Estimates from a network trained on simulations (not first-principles results)

HgInGaTe4 (mercury indium gallium telluride) in P21/c, #14 by ML-r2SCAN+rVV10 -> band gap pressure coefficient -13 meV/GPa
Mn3NbFe6Bi6O23 in P-1, #2 by ML-DFT-r2SCAN -> mean-field estimate of the ordering temperature 696 K
SnN(PO4)3 in R3c, #161 by ML-DFT-r2SCAN -> predicted Eg^SOC 2.43 eV
intermetallic Al13Ir7Os3W18 in Cm, #8 by ML-DFT-r2SCAN -> imaginary dielectric function ε2 (interband only) at 1 eV 31.3